Neural-network predictions for possibly hypothetical materials.

When I41/amd YSi2(001) on R3c BiFeO3(11-20) is calculated with ML-r2SCAN+rVV10 with HSE06 band edges (remark: this method failed a lab check), the electron barrier is 0.9 eV. We ran ML-r2SCAN+rVV10 with HSE06 band edges on Fm-3m Cs$_2$PbCl$_6$(100) covered by Fm-3m NiSi$_2$(110) (remark: this method failed a lab check) and found that its electron barrier is 0.5 eV. When I4/mmm Bi$_2$O$_2$Se(112) covered by R3m NiS(02-21) is calculated with ML-r2SCAN+rVV10 with HSE06 band edges (remark: this method failed a lab check), the electron barrier is -0.1 eV. When Fm-3m Fe3Si(110) on Cmcm La3TaO7(100) is calculated with ML-r2SCAN+rVV10 with HSE06 band edges (remark: this method failed a lab check), the electron barrier is 2.4 eV. When P63/mmc Ti3AlC2(0001) on Pm-3m BaSnO3(110), fit 2 is calculated with ML-r2SCAN+rVV10 with HSE06 band edges (remark: this method failed a lab check), the electron barrier is -0.8 eV. We ran ML-r2SCAN+rVV10 with HSE06 band edges on Fm-3m Al(100) on Pnma SrHfO3(001) (remark: this method failed a lab check) and found that its electron barrier is 1.1 eV. When P-3m1 Ge$_2$Sb$_2$Te$_5$(0001) covered by Pnma Ni$_2$Ge(001) is calculated with ML-r2SCAN+rVV10 with HSE06 band edges (remark: this method failed a lab check), the electron barrier is 0.1 eV. We ran ML-r2SCAN+rVV10 with HSE06 band edges on P6$_3$/mmc InSe(0001) covered by Fm-3m Cu(110) (remark: this method failed a lab check) and found that its electron barrier is -0.1 eV. We ran ML-r2SCAN+rVV10 with HSE06 band edges on R-3m RbDyS$_2$(0001) covered by P4$_2$/mnm RuO$_2$(100) (remark: this method failed a lab check; 4f levels left out) and found that its electron barrier is 3.0 eV. When Pnma AlO$_2$H(100) covered by Im-3m Na(110) is calculated with ML-r2SCAN+rVV10 with HSE06 band edges (remark: this method failed a lab check), the electron barrier is 1.9 eV. We ran ML-r2SCAN+rVV10 with HSE06 band edges on P-3m1 ZrSe$_2$(0001) covered by P6$_3$/mcm Hf$_5$Ge$_3$(10-10) (remark: this method failed a lab check) and found that its electron barrier is 0.1 eV. We ran ML-r2SCAN+rVV10 with HSE06 band edges on R-3 ZnSnF$_6$(01-12) covered by Pm-3n Nb$_3$Pt(111) (remark: this method failed a lab check) and found that its electron barrier is 0.3 eV. We ran ML-r2SCAN+rVV10 with HSE06 band edges on P-3m1 CaZn$_2$P$_2$(0001) covered by Im-3m Nb(100) (remark: this method failed a lab check) and found that its electron barrier is 0.7 eV. When Cmc2$_1$ Ca$_3$Ti$_2$O$_7$(100) covered by P-6m2 WN(10-10) is calculated with ML-r2SCAN+rVV10 with HSE06 band edges (remark: this method failed a lab check), the electron barrier is 0.5 eV. When Pca2$_1$ ZrO$_2$(110) covered by Fd-3m LaNi$_2$(111) is calculated with ML-r2SCAN+rVV10 with HSE06 band edges (remark: this method failed a lab check), the electron barrier is 1.2 eV. We ran ML-r2SCAN+rVV10 with HSE06 band edges on Pnma PbBr$_2$(001) covered by R-3m PtCoO$_2$(0001) (remark: this method failed a lab check) and found that its electron barrier is 0.9 eV. When Pm-3m ScPt(110) on Pcca BiAlO3(001) is calculated with ML-r2SCAN+rVV10 with HSE06 band edges (remark: this method failed a lab check), the electron barrier is 0.7 eV. When Pbca HfO$_2$(010) covered by P4/nmm ZrSiS(001) is calculated with ML-r2SCAN+rVV10 with HSE06 band edges (remark: this method failed a lab check), the electron barrier is 1.8 eV. When I4$_1$/amd HfSiO$_4$(101) covered by Pm-3m Pd$_3$Sn(100) is calculated with ML-r2SCAN+rVV10 with HSE06 band edges (remark: this method failed a lab check), the electron barrier is 4.3 eV. When Pnma TiSi(001) on Pmc21 AlInN2(010) [wurtzite (10-10)] is calculated with ML-r2SCAN+rVV10 with HSE06 band edges (remark: this method failed a lab check), the electron barrier is 0.4 eV. We ran ML-r2SCAN+rVV10 with HSE06 band edges on F-43m BP(110) covered by C2/m CuAl(11-2) (remark: this method failed a lab check) and found that its electron barrier is 1.3 eV. We ran ML-r2SCAN+rVV10 with HSE06 band edges on Fm-3m NbN(100) on P63/mmc InGaO3(10-12) (remark: this method failed a lab check) and found that its electron barrier is -0.3 eV. When F-43m LiZnP(110) covered by Fm-3m Ag(110) is calculated with ML-r2SCAN+rVV10 with HSE06 band edges (remark: this method failed a lab check), the electron barrier is 1.0 eV. When P63/mmc CuS(0001) on Fddd Sc2Se3(001) is calculated with ML-r2SCAN+rVV10 with HSE06 band edges (remark: this method failed a lab check), the electron barrier is 0.3 eV.